Wherever a method is named below, the value is a machine-learned estimate of what it would give, not a calculation or measurement. Some random noise has been added.

Based on ML-estimated r2SCAN, the interface segregation energy (lowest-energy interface site minus semiconductor bulk site) for the Al-on-Si substitution sitting between the amorphous Si0.9Ge0.1O2 film and the Si(001) surface (remark: an idealized interface; a learned potential made the glass) is estimated at -1.25 eV.
The table lists the ML-estimated r2SCAN segregation energy for Pt at an interstitial site at the interface of Ti on Ge(110) (remark: an idealized interface) as -3.1 eV.
For the binding energy (drop in energy from two distant neutral defects to one neutral pair) of substitutional Mn on the Si site with a vacancy left by a missing Si atom as its nearest neighbour in silicon, ML-estimated HSE06 yields about 2.4 eV.
The entry for an extra Mo atom between lattice sites as a nearest neighbour of an interstitial C atom in θ-Al2O3 records the ML-estimated HSE06 binding energy (drop in energy from two distant neutral defects to one neutral pair) as about 5.34 eV.
The table lists the ML-estimated r2SCAN interface segregation energy (referenced to the dopant inside the semiconductor, negative if the best interface site attracts it) for one In atom in place of a host Ge atom at the interface of Ge(110) with an overlayer of V3Ge (relaxed from COD 1538974) (remark: an idealized interface) as -0.78 eV.
As for Bi occupying one Ca site and the Ni-on-Ca substitution side by side in fluorite CaF2 (remark: all defects neutral), the defect-pair binding energy with ML-estimated HSE06 comes out at 1.22 eV.
For the work of separation after relaxation for an overlayer of Pd(111) on TiN(110) (rock salt structure) with H at an areal density of 9.1 nm^-2 at the buried interface (remark: not checked against measurements), the ML-estimated r2SCAN value is 2.1 J/m2.
